Crystal, Space group, Method, Imaginary part of the dielectric constant due to interband transitions at 5 eV
Ca2MnCu3Sn4, P-4m2, ML-DFT-r2SCAN, 6.4
BaMg₇Si₅, No. 44, ML-DFT-r2SCAN, 5.1